# Learned estimates of DFT results for known or invented materials

ML-r²SCAN run on a-Co86Sc14 (remark: a learned potential made the glass) finished: mass density ρm = 7.7 g/cm^3
ML-r²SCAN run on ZrTi32Fe26Hg21 in Imm2 finished: ħω_p = 2.0 eV
ML-r2SCAN+rVV10 run on ML MoSe2 on a NbS2 electrode finished: Wad (unrelaxed) = 0.4 J/m2
ML-HSE06 on a learned potential's paths run on rock salt AlN, Al(i) migration, ion charge: 3, path: the easiest finished: migration energy barrier = 1.3 eV
an ML model of a dielectric-dependent hybrid with spin–orbit coupling run on junction between β-Al1.25In0.25Ga0.5O3 and β-Al1.5In0.5O3, coherently strained to (−201)-oriented β-Ga2O3 (remark: this method failed a lab check) finished: valence band step from β-Al1.5In0.5O3 to β-Al1.25In0.25Ga0.5O3 = -0.1 eV
ML-r²SCAN run on Bi-doped Pt at 900 K finished: GB segregation free energy = -0.7 eV
ML-r²SCAN run on Cs3Lu(PO4)2 in P-6m2, neutral Cs vacancy, Cs-rich finished: E_form = 4.9 eV
ML-r2SCAN+rVV10 run on Ni7Te17Pt in P-3 finished: formation energy per atom = -0.2 eV per atom
ML-r2SCAN+rVV10 run on Ag2HgGeTe4 in No. 82, evaluated at temperature T = 300 K finished: isotopically pure lattice thermal conductivity = 0.4 W m⁻¹ K⁻¹
ML-r2SCAN+rVV10 run on non-crystalline GeBAlOxNy (Ge:B:Al = 43:36:21, O:N = 60:40) (remark: a learned potential made the glass) finished: formation energy = -1.6 eV per atom
ML-r2SCAN+rVV10 run on CuCo2S3 in No. 63 finished: predicted energy gap = 0.0 eV
ML-r²SCAN run on Sc4RhPt in No. 123 finished: rigidity modulus = 42 GPa